Estimated by a model fitted to DFT

compound & functional & remark & result \\
\hline
antifluorite Rh2P(110)/orthorhombic La3TaO7(001) & ML-r²SCAN+rVV10 & this method failed a lab check: work of separation & ideal work of separation (W_sep) 1.46 J m-2 \\
Fm-3m Co2MnGa(100) on F-43m GaP(100) & ML-r²SCAN+rVV10 & this method failed a lab check: work of separation & ideal work of separation (W_sep) 3.34 J m-2 \\
413 MAX phase AlTi4N3(0001)/β-Li3Sb(111) & ML-r²SCAN+rVV10 & this method failed a lab check: work of separation & ideal work of separation (W_sep) 1.56 J m-2 \\
Sr-terminated SrMoO3(001) with a Co(0001) overlayer & ML-r²SCAN+rVV10 & this method has passed no lab check, and failed one on pairs that react & separation work 1.45 J m-2 \\